These calculated values have been blurred a little, so none is exact

Formula; Space group; Case; Method; Remark; Result
monoclinic HfO₂; P2₁/c; Ca-vacancy pair (Ca_Hf–V_O); approximate HSE06; -; complex binding energy (Ca_Hf²⁻ + V_O⁰ → (Ca_Hf–V_O)²⁻, positive means attraction) 0.33 eV
HfZrO₄; Pc; La-N pair (La_Zr–N_O), ordered alloy phase; approximate HSE06; "La_Zr–N_O(+4) has rearranged away from the named sites; La_Zr–N_O(+4) may not be converged; the host may rearrange around N_O(+5); N_O(+5) may not be converged"; complex binding energy (La_Zr⁻ + N_O⁵⁺ → (La_Zr–N_O)⁴⁺, positive means attraction) 0.89 eV